ML-r2SCAN shifted to the HSE06 gap predicts that RbYbP₂O₇ (No. 14) has a Abbe number of 98.
ML-r2SCAN+rVV10 shifted to the HSE06 gap predicts that KICl₂ (potassium dichloroiodate(I)) (No. 166) has a Abbe number of 17.